- Li4Ti12Nb3Cu2Te6P3 in P3m1: ML-r²SCAN shear modulus 56 GPa
- YGeTe4 in Cmc2_1: ML-PBEsol shear modulus 12.1 GPa
- Ca2IrPt3In4 in C2/m: ML-r²SCAN shear modulus 24.4 GPa
- Nb48Ag7Ge8Au in P4/nmm: ML-r²SCAN shear modulus 53 GPa
- Li2TeO4 in C2/c: ML-r²SCAN+U shear modulus 44.6 GPa
- RbVBr(SBr4)2 in P2_12_12_1: ML-r²SCAN shear modulus 3.91 GPa
- Ca3Ti3Al6Fe6C4 in P4/mmm: ML-r²SCAN shear modulus 74 GPa
- intermetallic PdGa2 in P4/mmm: ML-r²SCAN shear modulus 31.5 GPa
- TiSb3(TaO4)6 in Cmce: ML-r²SCAN+U shear modulus 101 GPa
- lanthanum beryllium aluminum selenide (La3BeAlSe7) in P6_3: ML-r²SCAN shear modulus 26.8 GPa
- Hf3Al4In9 in Pm-3m: ML-r²SCAN shear modulus 28.0 GPa
- FrLi2P in P42/mnm: ML-r²SCAN+rVV10 shear modulus 12.3 GPa